Surrogate-model predictions

Within estimated r²SCAN+rVV10, the lanthanum phosphate (010)/CuAu(101) interface (remark: this method failed a lab check: a work of adhesion's change between two substrates) is found to have a work of separation of 0.53 J/m².

a Sr<sub>3</sub>Ti<sub>2</sub>O<sub>7</sub>(001)/lithium zinc phosphide (110) stack was studied in estimated r²SCAN+rVV10, where its work of separation equals 1 J/m².

the strontium stannate (001)/ruthenium(0001) interface was studied in estimated r²SCAN+rVV10 (remark: this method failed a lab check: a work of adhesion's change between two substrates), where its work of separation equals 2.18 J/m².

Within estimated r²SCAN+rVV10, a TiGa<sub>3</sub>(112)/rubidium iodide (110) stack (remark: this method failed a lab check: work of separation) is found to have a work of separation of 0.34 J/m².

Within estimated r²SCAN+rVV10, a cobalt monosilicide (111)/LaZn<sub>5</sub>(0001) stack is found to have a work of separation of 3.43 J/m².

Within estimated r²SCAN+rVV10, Pm-3n Nb3Au(100) on Fm-3m Ca(110) is found to have a work of separation of 2.2 J/m².

Within estimated r²SCAN+rVV10, Pnma TiB(001) on Pm-3m MgPd(110) is found to have a work of separation of 2.83 J/m².

a Mg<sub>3</sub>Nb<sub>6</sub>O<sub>11</sub>(11-20)/calcium cyanamide (01-12) stack was studied in estimated r²SCAN+rVV10, where its work of separation equals 1.01 J/m².

a HfW<sub>2</sub>(100)/molybdenum phosphide (0001) stack was studied in estimated r²SCAN+rVV10, where its work of separation equals 5.55 J/m².

Within estimated r²SCAN+rVV10, a NbPd<sub>3</sub>(001)/Ho<sub>2</sub>O<sub>2</sub>Se(01-11) stack (remark: this method failed a lab check: work of separation) is found to have a work of separation of 2.13 J/m².

Within estimated r²SCAN+rVV10, a silver(111)/FeNi<sub>3</sub>(111) stack is found to have a work of separation of 2.81 J/m².

P-3m1 Nd2O2S(0001) on P4/nmm NdSF(001) was studied in estimated r²SCAN+rVV10, where its work of separation equals 0.6 J/m².

a calcium oxide (100)/red lead (100) stack was studied in estimated r²SCAN+rVV10, where its work of separation equals 0.82 J/m².

Within estimated r²SCAN+rVV10, a Pt<sub>2</sub>B(0001)/Ba<sub>2</sub>ZrO<sub>4</sub>(001) stack (remark: this method failed a lab check: work of separation) is found to have a work of separation of 1 J/m².

a β-W(111)/PtSn<sub>2</sub>(111) stack was studied in estimated r²SCAN+rVV10, where its work of separation equals 3.16 J/m².

a lithium zinc phosphide (110)/strontium fluoride (110) stack was studied in estimated r²SCAN+rVV10, where its work of separation equals 1.03 J/m².

a gallium phosphide (111)A/silicon(111) stack was studied in estimated r²SCAN+rVV10, where its work of separation equals 2.03 J/m².

Within estimated r²SCAN+rVV10, a zirconium tritelluride (10-1)/potassium zinc fluoride (110) stack (remark: this method failed a lab check: work of separation) is found to have a work of separation of 0.46 J/m².

Within estimated r²SCAN+rVV10, a hexagonal niobium nitride (10-10)/platinum(100) stack is found to have a work of separation of 2.98 J/m².

a platinum manganese (101)/zirconium trialuminide (001) stack was studied in estimated r²SCAN+rVV10, where its work of separation equals 3.45 J/m².

Within estimated r²SCAN+rVV10, a lead telluride (111)/praseodymium oxytelluride (101) stack is found to have a work of separation of 0.58 J/m².

Within estimated r²SCAN+rVV10, a Ti<sub>5</sub>Te<sub>4</sub>(100)/Ba<sub>2</sub>OTe(001) stack (remark: this method failed a lab check: work of separation) is found to have a work of separation of 0.2 J/m².

Within estimated r²SCAN+rVV10, a CsS(101)/hexagonal gallium nitride (11-20) stack is found to have a work of separation of 0.53 J/m².

Within estimated r²SCAN+rVV10, P63/mmc AlTi4N3(0001) on R-3m PtCoO2(0001) is found to have a work of separation of 7.89 J/m².

Within estimated r²SCAN+rVV10, a Ti<sub>2</sub>GaC(0001)/antimony telluride (0001) stack (remark: this method failed a lab check: work of separation) is found to have a work of separation of 2.36 J/m².

Within estimated r²SCAN+rVV10, R3m Ga3PO7(11-20) on Fm-3m BaS(100) is found to have a work of separation of 1.77 J/m².

Within estimated r²SCAN+rVV10, an Y<sub>3</sub>Ge<sub>5</sub>(010)/Ti<sub>5</sub>Te<sub>4</sub>(110) stack is found to have a work of separation of 0.93 J/m².

a tetragonal yttrium disilicide (103)/niobium phosphide (103) stack was studied in estimated r²SCAN+rVV10, where its work of separation equals 2.01 J/m².

a Cu<sub>3</sub>Sn(100)/LaMg<sub>3</sub>(110) stack was studied in estimated r²SCAN+rVV10, where its work of separation equals 2.06 J/m².

Within estimated r²SCAN+rVV10, Cmcm VB(010) on P6/mmm NbB2(0001) is found to have a work of separation of 5.81 J/m².

Pnma SrCaSn(001) on Pnma CaTiO3(010) was studied in estimated r²SCAN+rVV10, where its work of separation equals 1.36 J/m².

Pm-3m Cu3Au(110) on Pca21 ZrO2(210) was studied in estimated r²SCAN+rVV10 (remark: this method failed a lab check: work of separation), where its work of separation equals 1.3 J/m².